Estimates, from a fitted model

Columns: ML-estimated band gap [electronvolts]; ML-estimated highest phonon frequency ω_max [cm⁻¹]; ML-estimated melting point T_m [K]; ML-estimated ε_0; ML-estimated enthalpy of formation [eV atom⁻¹]
RbDyCdO3 (Cmcm, No. 63): 3.70, 560, 1694, 13.9, -2.44
Sn2.4Pb0.6N4 (Fd-3m, No. 227): 1.33, 760, 1495, 19.7, 0.09
Al0.6B0.4N: 5.91, 1100, 1931, 9.2, -1.41
Cs2CdGeSe4: 2.48, 290, 1032, 8.1, -0.98
Ca2ClH3: 3.39, 1100, 1201, 10.0, -1.16
Sc0.97Ni0.03TaO4: 4.95, 850, 2295, 25.3, -3.48
CdSe0.02S0.98: 2.39, 290, 1657, 8.8, -0.78
CaErAgTe3 (Cmcm, No. 63): 1.46, 170, 1422, 15.6, -1.28
Na2FeTe0.02Se1.98: 1.52, 270, 1046, 9.9, -0.95
KYGeSe4: 2.24, 300, 1159, 11.2, -1.29
InSBr: 3.02, 330, 944, 10.8, -0.90
Li4MgSi2Se6 (C2, No. 5): 3.12, 460, 1060, 10.2, -1.14
GdVH5CO7: 3.56, 3100, 910, 8.1, -1.86
Cd0.78Zn0.22O: 2.50, 400, 1535, 17.8, -1.41
LuMn0.41Cd0.59O3: 2.07, 660, 1872, 18.5, -2.78
As2Pb2SO10 (P-1, No. 2): 4.41, 1100, 1089, 25.0, -1.50
Mg0.73Co0.27Fe2O4: 1.89, 690, 1798, 15.2, -1.99
KPrGeO4 (P21): 5.15, 790, 1658, 12.3, -2.76
Cs4Ge2As4PdS13: 1.89, 470, 790, 9.6, -0.69
Eu3Ga0.7Y0.3O6: 3.25, 640, 2092, 15.8, -3.27
RbEr2AsS6.3O0.7 (C2/c, No. 15): 2.40, 610, 1145, 10.8, -1.48
RbLi2Sb: 1.42, 370, 1036, 11.5, -0.62
CoFeF4O0.0768S0.0032: 5.05, 560, 1243, 6.9, -2.43
EuFe2O6Y: 1.79, 660, 1977, 26.8, -2.78